# Predictions of a model fitted to DFT for known or invented materials (not simulated directly)

the Ni3Ge/ZnS(001) contact was studied in ML-r2SCAN, where its interfacial energy equals 1.30 J/m^2.

Within ML-r2SCAN, the YB2/diamond(111) contact is found to have an interfacial energy of 3.01 J/m^2.